All results below come from a machine-learned surrogate that estimates what the named method would give; none is a calculation or measurement. Some random noise has been added.

The short answer is that the ML-estimated r2SCAN relaxed separation work (lower of the values for leaving the impurity on the film or on the substrate) for the Ni(001)/TiO2-ended cubic perovskite-type SrTiO3(001) boundary decorated with H at 2.6 atoms per nm² (remark: not checked against measurements) is 1.30 J/m2.
The ML-estimated r2SCAN+rVV10 value of the relaxed adhesion energy (work per area to split the interface, minimized over which surface keeps the impurity) for a film of Ni(001) on rock salt-type TiN(001) with 2.5e14 atoms/cm² of F at the interface (remark: this method has passed no lab check, and failed one on pairs that react) is about 1.7 J/m².
For Au(001) deposited over F at 0.71 monolayer coverage on lithium niobate-type LiTaO3(10-10) (remark: this method failed a lab check: a work of adhesion's change between two substrates), ML-estimated r2SCAN+rVV10 gives the work of separation (relaxed, with the impurity staying on whichever surface gives the lower energy) as 1.65 J/m2.
This section concerns Cu(111)/molybdenum disilicide-type WSi2(001) with an amount of N equivalent to 0.33 ML between film and substrate (remark: not checked against measurements), whose interfacial work of separation (both surfaces relaxed, impurity retained by the one that binds it more strongly) in ML-estimated r2SCAN is 1.98 J/m².
Q: What is the ML-estimated r2SCAN+rVV10 relaxed work of separation (impurity left on the energetically preferred surface) for an interface holding C at an areal density of 5.0 nm^-2 between Re(0001) and wurtzite-type AlN(11-20) (remark: this method failed its lab check)? A: 2.29 J/m².
The ML-estimated r2SCAN value of the relaxed adhesion energy (work per area to split the interface, minimized over which surface keeps the impurity) for an overlayer of Cr(110) on rock salt-type MgO(110) with 6.7e14 atoms/cm² of H at the buried interface (remark: not checked against measurements) is 1.6 J/m².
Using ML-estimated r2SCAN, we find that the work of separation (relaxed separated slabs minus the joined interface, per unit area, with the impurity on its preferred side) for the Cd(0001)/SiC(110) (zinc blende structure) interface after the addition of H at an areal density of 8.1 nm^-2 (remark: not checked against measurements) is 0.57 J/m².
The work of separation (relaxed, with the impurity staying on whichever surface gives the lower energy) that ML-estimated r2SCAN+rVV10 assigns to Pb(001) on FeSi-type RhSi(110) with P at a coverage of 0.38 ML where the two meet (remark: this method has passed no lab check, and failed one on pairs that react) is 0.78 J/m².
The ML-estimated r2SCAN+rVV10 interfacial work of separation (both surfaces relaxed, impurity retained by the one that binds it more strongly) for the interface between Ni(111) and polar orthorhombic hafnia-type ZrO2(100) containing 10.4 atoms/nm² of Al (remark: this method failed a lab check: a work of adhesion's change between two substrates) is about 2.1 J/m².
Within ML-estimated r2SCAN, the work of separation (relaxed, with the impurity staying on whichever surface gives the lower energy) for the Cd(0001)-on-B-ended aluminium diboride-type ScB2(11-21) interface carrying F impurities at 1.1e15 cm⁻² (remark: not checked against measurements) comes to 0.05 J/m².
[ML-estimated r2SCAN+rVV10] The relaxed adhesion energy (work per area to split the interface, minimized over which surface keeps the impurity) for TiN(001) deposited over N at 10.6 atoms per nm² on ilmenite-type ZnTiO3(10-14) (remark: this method failed a lab check: a work of adhesion's change between two substrates) is about 0.3 J/m².
Applied to an overlayer of Cu(001) on VSi-ended A15-type V3Si(001) with Si at an areal density of 5.7 nm^-2 at the buried interface (remark: this method has passed no lab check, and failed one on pairs that react), ML-estimated r2SCAN+rVV10 gives the work of adhesion (energy per area to part the interface into relaxed surfaces, leaving the impurity where the energy is lower) as 3.2 J/m².
Entry for Ca(111) on rock salt-type TiN(110) with Cl at an areal density of 4.0 nm^-2 between them (remark: this method has passed no lab check, and failed one on pairs that react): ML-estimated r2SCAN+rVV10 work of separation = 2.3 J/m².
For a film of RuAl(110) on orthorhombic perovskite-type YAlO3(100) with Cl at a coverage of 0.58 ML at the interface (remark: this method failed a lab check: a work of adhesion's change between two substrates), the work of adhesion (energy per area to part the interface into relaxed surfaces, leaving the impurity where the energy is lower) expected from ML-estimated r2SCAN+rVV10 is 0.4 J/m2.
Evaluating the interfacial work of separation (both surfaces relaxed, impurity retained by the one that binds it more strongly) for Nb(110) on HfO2(-111) (baddeleyite structure) with 5.7e14 N atoms per square centimetre between them (remark: not checked against measurements) with ML-estimated r2SCAN gives 1.4 J/m2.
